* L12 CuPd3, neutral Cu monovacancy (V(Cu)), Cu-rich growth conditions: ML-r2SCAN meta-GGA defect formation energy 1.34 eV
* orthorhombic ErIrAl in Pnma, neutral Al monovacancy (V(Al)), Al-rich growth conditions: ML-r2SCAN meta-GGA defect formation energy 2.63 eV
* YAuTe2 in Amm2, neutral Te vacancy, Te-rich: ML-r2SCAN meta-GGA defect formation energy 1.20 eV
* Sr2PtCuAl4 in Amm2, neutral Cu vacancy, Cu-rich: ML-r2SCAN meta-GGA defect formation energy 1.42 eV
* orthorhombic Sc6Rh2Sn in Immm, neutral Sn monovacancy (V(Sn)), Sn-rich growth conditions: ML-r2SCAN meta-GGA defect formation energy 3.14 eV
* rhombohedral lanthanum gallate in R-3c, neutral O monovacancy (V(O)), O-rich growth conditions: ML-r2SCAN meta-GGA defect formation energy 5.62 eV
* orthorhombic Ge4ZnO2 in Cmcm, neutral O monovacancy (V(O)), O-rich growth conditions: ML-r2SCAN meta-GGA defect formation energy 3.48 eV
* orthorhombic NbFeSi2 in Immm, neutral Nb monovacancy (V(Nb)), Nb-rich growth conditions: ML-r2SCAN meta-GGA defect formation energy 3.08 eV
* orthorhombic ScRhSn2 in Cmcm, neutral Sc monovacancy (V(Sc)), Sc-rich growth conditions: ML-r2SCAN meta-GGA defect formation energy 2.00 eV
* Y3In5S12 in P21/m, neutral Y vacancy, Y-rich: ML-r2SCAN meta-GGA defect formation energy 8.49 eV
* monoclinic FeHf4S8 in C2/m, neutral S monovacancy (V(S)), S-rich growth conditions: ML-r²SCAN+rVV10 defect formation energy 3.95 eV
* triclinic Ba2CuHfAs2 in P-1, neutral Hf monovacancy (V(Hf)), Hf-rich growth conditions: ML-r²SCAN+rVV10 defect formation energy 1.72 eV
* monoclinic Li4YPu3S8 in P2, neutral Li monovacancy (V(Li)), Li-rich growth conditions: ML-r²SCAN+rVV10 defect formation energy 2.10 eV
* trigonal Fe2CuGaIn2 in P-3m1, neutral Cu monovacancy (V(Cu)), Cu-rich growth conditions: ML-r2SCAN meta-GGA defect formation energy 0.20 eV
* Ba5In2O2 in C2/m, neutral In vacancy, In-rich: ML-r²SCAN+rVV10 defect formation energy 1.33 eV
* orthorhombic MgNa2Rb4 in Cmcm, neutral Na monovacancy (V(Na)), Na-rich growth conditions: ML-r²SCAN+rVV10 defect formation energy 0.33 eV
* Ag2CdGeSe4 in Pmn21, neutral Ag vacancy, Ag-rich: ML-r2SCAN meta-GGA defect formation energy 0.44 eV
* rhombohedral CoV3O6 in R3, neutral O monovacancy (v(O)), O-rich growth conditions: ML-r2SCAN meta-GGA defect formation energy 5.11 eV
* TiGe2N4 in P63/mmc, neutral N vacancy, N-rich: ML-r2SCAN meta-GGA defect formation energy 1.67 eV
* monoclinic Tb2CoHfO6 in P21/c, neutral O monovacancy (V(O)), O-rich growth conditions: ML-r²SCAN+U defect formation energy 6.60 eV
* tetragonal Y2OAu in P4/mmm, neutral O monovacancy (V(O)), O-rich growth conditions: ML-r2SCAN meta-GGA defect formation energy 6.22 eV
* Rb3Y3PuS8 in R-3m, neutral S vacancy, S-rich: ML-r²SCAN+rVV10 defect formation energy 3.55 eV
* rhombohedral La6YBiO12 in R-3, neutral La monovacancy (V(La)), La-rich growth conditions: ML-r2SCAN meta-GGA defect formation energy 9.56 eV
* rhombohedral Sr2LaN2 in R-3m, neutral N monovacancy (V(N)), N-rich growth conditions: ML-r2SCAN meta-GGA defect formation energy 2.67 eV
* triclinic ThHf7O16 in P1, neutral Hf monovacancy (V(Hf)), Hf-rich growth conditions: ML-r2SCAN meta-GGA defect formation energy 15.64 eV
* hexagonal InZr4N3 in P63/mmc, neutral In monovacancy (V(In)), In-rich growth conditions: ML-r2SCAN meta-GGA defect formation energy 2.62 eV
* trigonal Mg9As2S6 in P-31m, neutral S monovacancy (V(S)), S-rich growth conditions: ML-r2SCAN meta-GGA defect formation energy 4.78 eV
* SrPd in Cmcm, neutral Pd vacancy, Pd-rich: ML-r2SCAN meta-GGA defect formation energy 1.00 eV
* monoclinic Ba2RuF8 in C2/m, neutral F monovacancy (V(F)), F-rich growth conditions: ML-r2SCAN meta-GGA defect formation energy 3.67 eV
* cubic Sc6Ru7Ni16 in Fm-3m, neutral Ru monovacancy (V(Ru)), Ru-rich growth conditions: ML-r2SCAN meta-GGA defect formation energy 1.01 eV
* orthorhombic Y2RuSi in Amm2, neutral Ru monovacancy (V(Ru)), Ru-rich growth conditions: ML-r2SCAN meta-GGA defect formation energy 1.32 eV
* monoclinic NaAgSnO4 in C2/m, neutral O monovacancy (V(O)), O-rich growth conditions: ML-r2SCAN meta-GGA defect formation energy 1.31 eV